ML-DD-RSH-CAM predicts that a potassium vacancy in K1 S4 Sb2 V1 (space group Cmc2₁) (remark: further charges may be stable) has a (0/−1) charge transition level above the VBM of 0.2 eV.